According to ML-r2SCAN meta-GGA, Cd2Hg3Se5 in I-4m2 has a modulus of elasticity in shear of 13.9 GPa.

According to ML-r²SCAN+rVV10 with HSE06 band edges, Cmcm NiB(010) on Cmc21 Si2N2O(010) (remark: this method failed a lab check) has a Schottky barrier height for electrons of 4.50 eV.